## Ti$_7$WC$_8$ (P$\bar{4}$3m, cubic), neutral C vacancy ($\mathrm{V_{C}}$), carbon chemical potential at its upper limit
ML-r²SCAN results
formation energy: 0.10 eV

## Mg$_4$Te$_3$S (Pmn2$_1$, orthorhombic), temperature: 300
ML-r²SCAN results
mean lattice thermal conductivity with one isotope of each element at 300 K by the Boltzmann equation in r2SCAN: 7.3 W/(m K)

## CaY$_3$Br$_3$O$_4$ (P3, trigonal), evaluated at temperature T = 300 K
ML-r²SCAN+rVV10 results
isotopically pure lattice thermal conductivity: 2.85 W/(m K)

## Li$_4$SZn$_{12}$Ga$_{12}$ (I$\bar{4}$3m, cubic)
ML-r²SCAN results
shear modulus: 36.0 GPa

## amorphous Si-B-Nb-Al-O-N (cation ratio Si:B:Nb:Al = 84:7:6:3, N/(N+O) = 0.25)
ML-r²SCAN results
remark: a learned potential made the glass
static dielectric constant: 5.42

## TiTe$_2$(0001) [P$\bar{3}$m1] on a SnO$_2$(101) [P4$_2$/mnm] substrate, coincidence cell 2
ML-r²SCAN+rVV10 results
remark: this method failed a lab check
work of separation: 0.40 J/m²

## Mg$_2$Au$_8$Sb (C2/m, monoclinic), neutral Au vacancy ($\mathrm{V_{Au}}$), gold chemical potential at its upper limit
ML-r²SCAN results
formation energy: 0.26 eV

## (101) Al$_5$Si$_4$C$_4$N$_5$ surface (Cmc2$_1$, orthorhombic)
ML-r²SCAN+rVV10 results
ionization energy: 5.06 eV

## Ti$_5$Si$_3$/ZnO(000$\bar{1}$) interface
ML-r²SCAN results
interface energy: -2.13 J/m²

## amorphous In76Ge13Zn11 oxide
ML-r²SCAN results
remark: a learned potential made the glass
static dielectric constant: 15.1

## Rb4BiGa(IO3)10 (C2)
ML-r²SCANh results
remark: without LO-TO splitting
highest zone-center phonon: 857 cm⁻¹

## (111) CoNbN surface (P4/nmm, tetragonal)
ML-r²SCAN results
work function: 3.84 eV

## Ba$_3$Y$_7$V$_8$SbO$_{36}$ (P$\bar{1}$, triclinic)
ML-r²SCAN results
electron effective mass: 13.0 electron masses

## Sr$_3$In$_{13}$Ag$_3$Pt$_{15}$ (R3m, rhombohedral)
ML-r²SCAN results
plasma frequency: 3.69 eV

## ZrCr2 on InP(001)
ML-r²SCAN with HSE06 band edges results
remark: this method failed a lab check
electron barrier: 0.32 eV

## amorphous SiO$_2$/HfO$_2$ gate stack with 50% Ag–50% Y oxide dipole layer
ML-r²SCAN results
remark: a learned potential made the glass; this method failed a lab check; the HfO2 is largely crystalline
threshold shift: -0.855 V